Neural-network predictions for known or invented materials

We ran ML-r2SCAN meta-GGA on the cesium bismuth fluoride Cs2BiF5 (Cmcm) and found that its mean electron mass is 1.46 electron masses.
We ran ML-r2SCAN meta-GGA on La2YTmSb2Se9 (C2/c) and found that its mean electron mass is 0.60 electron masses.
When K9GdTe6 (I4/m) is calculated with ML-r²SCAN+rVV10, the mean electron mass is 3.1 electron masses.
We ran ML-r2SCAN meta-GGA on RuSbAs (P2_12_12_1) and found that its mean electron mass is 1.00 electron masses.
We ran ML-r2SCAN meta-GGA on LaVO4 (C2/c) and found that its mean electron mass is 3.0 electron masses.
We ran ML-r2SCAN meta-GGA on the silver copper zinc fluoride Ag2CuZnF6 (P2_1/c) and found that its mean electron mass is 14.6 electron masses.
We ran ML-r²SCAN+rVV10 on the rubidium potassium scandium bromide Rb2KScBr6 (P2_1/c) and found that its mean electron mass is 15.5 electron masses.
We ran ML-r2SCAN meta-GGA on Tl3Mn9Ta3B2H2O31 (P-6c2) and found that its mean electron mass is 1.84 electron masses.
When the strontium bismuth oxide Sr2Bi2O5 (P2_1/c) is calculated with ML-r2SCAN meta-GGA, the mean electron mass is 0.64 electron masses.
When RbBrTe (Pbca) is calculated with ML-r2SCAN meta-GGA, the mean electron mass is 1.43 electron masses.
We ran ML-r2SCAN meta-GGA on BiPa2Mg4YO12 (P-1) and found that its mean electron mass is 20.7 electron masses.
When beryllium bromide (P6_3mc) is calculated with ML-r²SCAN+rVV10, the mean electron mass is 0.52 electron masses.